## CuMgHoAs2 (#156)
ML-DFT-HSE06 results
high-frequency dielectric constant: 11.9

## CaSnLa2O6 (#148), point defect O_i
ML-DFT-HSE06 results
remark: further charges may be stable
(-/0) thermodynamic transition level above the valence band edge: 2.39 eV

## WBiCsO6 (#74)
ML-DFT-HSE06 results
estimated electronic band gap: 2.40 eV

## titanium monochloride (TiCl) (#129)
ML-DFT-r2SCAN results
bulk resistivity at room temperature: 74 μΩ·cm

## P21/c La2Si2O7(011) on I41/amd TiO2(112), fit 2
ML-r²SCAN+rVV10 with HSE06 band edges results
valence-band edge of La2Si2O7 above that of TiO2: 1.09 eV

## AgNi3Ta3Hf (#6)
ML-DFT-r2SCAN results
bulk resistivity at room temperature: 50 μΩ·cm

## NiLi2TeO6 (#163)
ML-DFT-r2SCAN results
remark: without LO-TO splitting
highest Γ-point phonon frequency: 727 cm^-1

## Zr2Hf3Mg2(131) (#65)
ML-RPBE results
DFT-RPBE adsorption energy E_ads of H: -0.89 eV

## Al0.125Ga0.875Sb/In0.6875Al0.3125As0.625P0.375 heterojunction, (001) orientation, at the in-plane lattice constant of InAs
ML-HSE06+SOC results
remark: this method failed a lab check
valence-band edge of Al0.125Ga0.875Sb above that of In0.6875Al0.3125As0.625P0.375: 0.70 eV

## AlAs/AlAs0.9375P0.0625 on GaAs(001)
ML-HSE06+SOC results
remark: this method failed a lab check
conduction-band edge of AlAs0.9375P0.0625 above that of AlAs: -0.02 eV

## HgPbBr2(01-15) (#166)
ML-r²SCAN+rVV10 results
ionisation energy: 5.92 eV

## Pa-3 SrN2O6(111) on R-3m CdCN2(01-12)
ML-r²SCAN+rVV10 with HSE06 band edges results
valence-band edge of SrN2O6 above that of CdCN2: -3.68 eV